Surrogate-model predictions

{"formula": "hexagonal PtSn (10-10)/tetragonal BiOCl (001) junction", "xc": "ML-predicted r2SCAN+rVV10", "remark": "this method failed a lab check: work of separation", "work of separation [J/m²]": 0.31}
{"formula": "hexagonal Be (10-10)/orthorhombic PdGe (011) junction", "xc": "ML-predicted r2SCAN+rVV10", "work of separation [J/m²]": 2.31}